## periclase (MgO), point defect Fe_{i}
an ML model of the study of a defect (r²SCAN, against HSE06's band edges) results
remark: further charges may be stable
defect formation energy at mid-gap under the most favorable growth conditions: 6.54 eV

## amorphous Ta59Si27W14
ML-r²SCAN results
remark: a learned potential made the glass
E_form: -0.16 eV per atom